# Neural-network predictions

| compound | space group | system | functional | remark | IP [eV] |
|---|---|---|---|---|---|
| Tl4SeCl2 | I-42d | (100) surface, from the bulk band edges | ML-r2SCAN+rVV10 | - | 4.7 |
| CaAl2(As2O7)2 | P-1 | (112) surface, from the bulk band edges | ML-r2SCAN+U | - | 8.6 |
| Ni<sub>2</sub>N<sub>3</sub>O<sub>3</sub>F<sub>7</sub>(110) surface | P1 | from the bulk band edges | ML-r2SCAN+rVV10 | - | 7.1 |
| ordered Zr<sub>0.75</sub>Ti<sub>0.25</sub>O<sub>2</sub>(010) surface | P-1 | from the bulk band edges | ML-r²SCAN | - | 7.5 |
| Ba<sub>4</sub>ZrAs<sub>4</sub>(10-1) surface | P2<sub>1</sub>/c | from the bulk band edges | ML-HSE | - | 3.2 |
| Ba<sub>4</sub>PdO<sub>6</sub>(01-12) surface | R-3c | from the bulk band edges | ML-HSE | - | 2.7 |
| AlNOF<sub>4</sub>(100) surface | Pbcm | from the bulk band edges | ML-r²SCAN | - | 8.8 |
| CuSc2O4 | P2/c | (011) surface, from the bulk band edges | ML-HSE | - | 6.5 |
| ZnGeSiO<sub>5</sub>(101) surface | Pnnm | from the bulk band edges | ML-r²SCAN | - | 7.9 |
| Ti<sub>2</sub>SiO<sub>6</sub>(310) surface | I-4 | from the bulk band edges | ML-r²SCAN | - | 8.5 |
| WMn2P12 | C2/c | (10-1) surface, from the bulk band edges | ML-HSE | - | 5.8 |
| Ca<sub>4</sub>PbS<sub>5</sub>(100) surface | C2/m | from the bulk band edges | ML-r²SCAN | - | 4.8 |
| CaSn(PO<sub>4</sub>)<sub>2</sub>(311) surface | C2/c | from the bulk band edges | ML-HSE | - | 9.3 |
| Ba<sub>2</sub>LaIn<sub>3</sub>Se<sub>8</sub>(001) surface | P-1 | from the bulk band edges | ML-HSE | - | 5.6 |
| double perovskite Ba<sub>2</sub>MgMoO<sub>6</sub>(110) surface | - | from the bulk band edges | ML-r²SCAN | - | 6.1 |
| CH<sub>6</sub>N<sub>6</sub>O(011) surface | P2<sub>1</sub>/c | from the bulk band edges | ML-HSE | - | 7.1 |
| Sb<sub>2</sub>MoO<sub>6</sub>(001) surface | C2/m | from the bulk band edges | ML-HSE | - | 6.9 |
| Mg<sub>6</sub>Be<sub>2</sub>Zn<sub>11</sub>O<sub>19</sub>(21-31) surface | R3 | from the bulk band edges | ML-r²SCAN | - | 6.1 |
| FeAsO<sub>4</sub>(100) surface | Pnma | from the bulk band edges | ML-r2SCAN+U | - | 9.3 |
| Pt(SO4)2 | C2/m | (110) surface, from the bulk band edges | ML-HSE | - | 9.7 |
| LaOF(311) surface | P4/m | from the bulk band edges | ML-HSE | - | 6.8 |
| YSc<sub>3</sub>(AlO<sub>3</sub>)<sub>4</sub>(11-2) surface | P-1 | from the bulk band edges | ML-r²SCAN | - | 7.3 |
| BaHoAgTe<sub>3</sub>(131) surface | Cmcm | from the bulk band edges | ML-r2SCAN+rVV10 | 4f levels left out | 4.3 |
| Sr(CH<sub>3</sub>)(BH<sub>4</sub>)<sub>2</sub>(110) surface | Pma2 | from the bulk band edges | ML-HSE | - | 8.0 |
| Ca<sub>2</sub>NiMoO<sub>6</sub>(001) surface | P2<sub>1</sub>/c | from the bulk band edges | ML-r2SCAN+U | - | 5.0 |
| Ta<sub>2</sub>Au<sub>2</sub>GaSb(001) surface | I-42d | from the bulk band edges | ML-r²SCAN | - | 4.7 |
| C<sub>7</sub>H<sub>5</sub>FN<sub>2</sub>S(001) surface | P2<sub>1</sub>/c | from the bulk band edges | ML-r²SCAN | - | 5.9 |
| Rb<sub>2</sub>Li<sub>5</sub>B<sub>7</sub>O<sub>14</sub>(010) surface | Ama2 | from the bulk band edges | ML-r²SCAN | - | 5.8 |
| RbNaO(101) surface | Pnma | from the bulk band edges | ML-HSE | - | 2.7 |
| Sr<sub>3</sub>GeO<sub>4</sub>(121) surface | P2/c | from the bulk band edges | ML-HSE | - | 3.9 |
| Cu<sub>2</sub>FeSnSe<sub>4</sub>(11-1) surface | P2/c | from the bulk band edges | ML-r²SCAN | - | 5.1 |
| CoPbSeSO<sub>8</sub>(31-3) surface | Cm | from the bulk band edges | ML-HSE | - | 8.3 |